* rhombohedral Na2HfI6 [R-3]: ML-r2SCAN+rVV10 energy of formation -1.24 eV/atom
* cubic LaPd2 [Fd-3m]: ML-r2SCAN phonon-limited resistivity at 300 K 30.2 μΩ cm
* triclinic KCa7(O2)8 [P1], (121) facet, from the bulk band edges: ML-r2SCAN ionization energy 4.33 eV
* Si3P4 [P-43m], Al on Si's site: ML-r2SCAN with HSE06 band edges (remark: further charges may be stable) transition level above valence band (0/-1) 0.11 eV
* hexagonal Ba2PtCu [P6_3/mmc]: ML-r2SCAN energy of formation -0.47 eV/atom
* In0.125Al0.3125Ga0.5625As/In0.875Al0.125P heterojunction, pseudomorphic on GaSb(110): ML-HSE06 + spin-orbit coupling (remark: this method failed a lab check) electron barrier from the first layer into the second 0.16 eV
* Ba-Sr-Si-O glass (cation ratio Ba:Sr:Si = 67:17:16): ML-r2SCAN with HSE06's shift (remark: a learned potential made the glass; this method failed a lab check) estimated Tauc gap 4.05 eV
* Ge0.6Tb0.4O1.8/1L-WSe2 heterojunction: ML-r2SCAN with hybrid band edges (remark: a learned potential made the glass; this method failed a lab check; 4f levels left out) electron barrier 0.69 eV
* LaWN3 [Pca21], (010) surface: ML-r2SCAN ionization energy 5.30 eV
* monoclinic Ti3OS5 [P2_1/m]: ML-r2SCAN+rVV10 bulk modulus 44.9 GPa
* tetragonal Al6As3P2N [P-4m2]: ML-r2SCAN+rVV10 (remark: without LO-TO splitting) top optical phonon 571 cm-1
* monoclinic Li3LuBr6 [C2]: ML-r2SCAN+rVV10 hole mass 1.94 m_e